Estimated by a model fitted to DFT

| compound | method | remark | work of separation [J/m²] |
|---|---|---|---|
| orthorhombic germanium selenide (001) covered by hexagonal titanium(0001) | ML-predicted r2SCAN+rVV10 | this method failed a lab check: work of separation | 3.1 |
| cubic sodium chloride (100) covered by matlockite-type barium hydride bromide (001) | ML-predicted r2SCAN+rVV10 | - | 0.2 |
| cubic SrMg(111) covered by hexagonal YCu5(0001) | ML-predicted r2SCAN+rVV10 | - | 2.1 |
| osmium(0001)/indium tantalate (−111) interface | ML-predicted r2SCAN+rVV10 | this method failed a lab check: a work of adhesion's change between two substrates | 1.6 |
| tetragonal CuMnAs(100) covered by hexagonal thulium(10-11) | ML-predicted r2SCAN+rVV10 | - | 2.9 |
| P-31m BaSb2O6(10-11) on Pnma YFeO3(100) | ML-predicted r2SCAN+rVV10 | - | 1.4 |
| tetragonal dihafnium silicide (101) covered by hexagonal aluminum diboride (0001) | ML-predicted r2SCAN+rVV10 | - | 3.8 |
| hexagonal gallium nitride (10-10) covered by rhombohedral Zr3O(11-23) | ML-predicted r2SCAN+rVV10 | this method failed a lab check: work of separation | 2.9 |
| B2 HoHg(100) covered by tetragonal pentaniobium trisilicide (110) | ML-predicted r2SCAN+rVV10 | - | 3.2 |
| B2 SmRh(111) covered by tetragonal ditantalum silicide (112) | ML-predicted r2SCAN+rVV10 | - | 4.2 |
| cubic barium sulfide (100) covered by cubic ScPd3(100) | ML-predicted r2SCAN+rVV10 | this method failed a lab check: work of separation | 1.2 |
| yttrium(0001)/yttrium monosilicide (111) interface | ML-predicted r2SCAN+rVV10 | this method has passed no lab check, and failed one on pairs that react | 2.1 |
| beryllium(0001)/hafnium nitride (001) interface | ML-predicted r2SCAN+rVV10 | this method has passed no lab check, and failed one on pairs that react | 2.6 |
| lithium(110)/cobalt disilicide (111) interface | ML-predicted r2SCAN+rVV10 | this method has passed no lab check, and failed one on pairs that react | 2.5 |
| Pd(111) on InTaO4(010) (wolframite structure) | ML-predicted r2SCAN+rVV10 | this method failed a lab check: a work of adhesion's change between two substrates | 1.4 |
| Fm-3m TaC(100) on P6/mmm LaGa2(10-12) | ML-predicted r2SCAN+rVV10 | - | 1.8 |
| B2 NdCd(111) covered by cubic MgAu(110) | ML-predicted r2SCAN+rVV10 | - | 1.7 |
| I4/mcm Mo5Si3(101) on R-3c Ga2O3(01-12) | ML-predicted r2SCAN+rVV10 | this method failed a lab check: work of separation | 2.4 |
| cubic zinc selenide (110) covered by FeB-type zirconium monogermanide (110) | ML-predicted r2SCAN+rVV10 | this method failed a lab check: work of separation | 1.1 |
| tetragonal cobalt distannide (101) covered by cubic yttrium monoselenide (100) | ML-predicted r2SCAN+rVV10 | - | 1.4 |
| I4/mcm Nb5Ge3(101) on Pm-3m HoTl(110) | ML-predicted r2SCAN+rVV10 | - | 2.8 |
| cubic iron rhodium (110) covered by rhombohedral SrSn2As2(0001) | ML-predicted r2SCAN+rVV10 | - | 1.4 |
| hexagonal thallium indium disulfide (0001) covered by face-centered cubic palladium(110) | ML-predicted r2SCAN+rVV10 | this method failed a lab check: work of separation | 1.4 |
| cubic TbHg(110) covered by β-Co(110) | ML-predicted r2SCAN+rVV10 | - | 3.1 |